Machine-learning estimates, not calculations

| compound | functional | work of separation W_sep [J/m2] |
|---|---|---|
| P6_3/mcm Sc5Ge3 (0001) on top of Im-3m Ta (100) | ML-r²SCAN+rVV10 | 2.92 |
| P6_3/mmc BN (0001) on top of R-3m BaTiF6 (11-20) | ML-r²SCAN+rVV10 | 0.31 |